crystal; space group; functional; result
Ba8As3PCl4; R-3m; ML-r2SCAN+rVV10; cohesive energy Ec 4.27 eV atom⁻¹
Ca2CdNb2O8; C2/c; ML-r2SCAN+U shifted to the HSE06 gap; direct optical absorption coefficient α at λ = 589 nm 0.0 per μm
ScMg3Ta4; Pmma; ML-DFT-r2SCAN; square root of the mean-square Fermi velocity 3.28 ×10⁵ m/s
Cu2MgO3; I-4m2; ML-r2SCAN+U; max. atomic moment 0.64 μ_B
Mo2RhNi6; C2/m; ML-DFT-r2SCAN; mean sound velocity vm 3.59 km s⁻¹
K2TiPbO4; P2/m; ML-DFT-r2SCAN; electron density-of-states effective mass 1.81 mₑ
CaCoGa; P-62m; ML-DFT-r2SCAN; max. atomic-sphere spin moment ms 1.65 μ_B
Lu2Sn2O7; P4_12_12; ML-DFT-r2SCAN; effective e33 along the optimum direction 0.03 C m⁻²